At the ML-DFT-r2SCAN level, Al4As2CdSb2Se (P2/c, monoclinic) shows an elastic constant C44 of 30 GPa.
At the ML-DFT-r2SCAN level, La12Ni6Sn (Im-3, cubic) shows an elastic constant C44 of 11 GPa.
According to ML-DFT-r2SCAN, Rh2SiW (P4/mmm, tetragonal) has an elastic constant C44 of 165 GPa.
According to ML-r²SCAN+rVV10, Cl3H12N2SbTi12 (P-1, triclinic) has an elastic constant C44 of 32 GPa.
At the ML-DFT-r2SCAN level, Sr3Zr2Ta2O12 (R-3m) shows an elastic constant C44 of 101 GPa.
At the ML-DFT-r2SCAN level, Al7O10 (R32, rhombohedral) shows an elastic constant C44 of 88 GPa.
According to ML-DFT-r2SCAN, Cu2La9NiRh2Zn (Cm, monoclinic) has an elastic constant C44 of 13 GPa.
At the ML-DFT-r2SCAN level, Er3LuMnAl2Sn2 (C2/c) shows an elastic constant C44 of 62 GPa.
At the ML-DFT-r2SCAN level, HgAsF (P21) shows an elastic constant C44 of 9 GPa.
At the ML-DFT-r2SCAN level, Ca7F3KO12Si3 (P31c, trigonal) shows an elastic constant C44 of 51 GPa.
At the ML-DFT-r2SCAN level, F5InPd (P-1, triclinic) shows an elastic constant C44 of 26 GPa.
According to ML-DFT-r2SCAN, ClKO2 (Cmcm, orthorhombic) has an elastic constant C44 of 10 GPa.
According to ML-DFT-r2SCAN, Ca3Al2Zn9Pd2Pt (I4/mmm) has an elastic constant C44 of 38 GPa.
At the ML-DFT-r2SCAN level, Ba3O9Sb2Y (P-3m1, trigonal) shows an elastic constant C44 of 83 GPa.
According to ML-r²SCAN+rVV10, AsO3Sb (P21/c, monoclinic) has an elastic constant C44 of 21 GPa.
At the ML-DFT-r2SCAN level, Au2Sr2Zn3 (C2/m, monoclinic) shows an elastic constant C44 of 32 GPa.
According to ML-DFT-r2SCAN, GaMgNO11Y6 (Pca21, orthorhombic) has an elastic constant C44 of 67 GPa.
According to ML-DFT-r2SCAN, Ag3Ba3Ni2RhSi6 (Cm, monoclinic) has an elastic constant C44 of 44 GPa.
At the ML-DFT-r2SCAN level, BeCdTe2 (Pna21, orthorhombic) shows an elastic constant C44 of 23 GPa.
At the ML-r²SCAN+U level, Cu5Ge3O12 (Cc, monoclinic) shows an elastic constant C44 of 50 GPa.
According to ML-r²SCAN+rVV10, C12H10BiI3Mg2 (P-1, triclinic) has an elastic constant C44 of 8 GPa.
At the ML-DFT-r2SCAN level, Y3Zn2Zr (P4/mmm, tetragonal) shows an elastic constant C44 of 48 GPa.
At the ML-DFT-r2SCAN level, C13H10Br2FNO (P-1, triclinic) shows an elastic constant C44 of 7 GPa.
According to ML-DFT-r2SCAN, Ag6BaSr12 (Im-3, cubic) has an elastic constant C44 of 7 GPa.
According to ML-DFT-r2SCAN, AgMgSc3 (I4/mmm, tetragonal) has an elastic constant C44 of 53 GPa.
According to ML-DFT-r2SCAN, AgAs8Au4La8Mg3 (P3m1, trigonal) has an elastic constant C44 of 35 GPa.
At the ML-DFT-r2SCAN level, BSn4Te2 (I4/m, tetragonal) shows an elastic constant C44 of 12 GPa.
At the ML-DFT-r2SCAN level, PtSn8Y4 (Pmm2, orthorhombic) shows an elastic constant C44 of 35 GPa.
At the ML-DFT-r2SCAN level, Co6PdY12 (Im-3, cubic) shows an elastic constant C44 of 21 GPa.
According to ML-r²SCAN+rVV10, ordered BaAgAs0.5P0.5 (P-6m2, hexagonal) has an elastic constant C44 of 33 GPa.
According to ML-DFT-r2SCAN, CrN2Sr (Cmce, orthorhombic) has an elastic constant C44 of 29 GPa.
According to ML-DFT-r2SCAN, Mg2Pd3P (R-3m) has an elastic constant C44 of 39 GPa.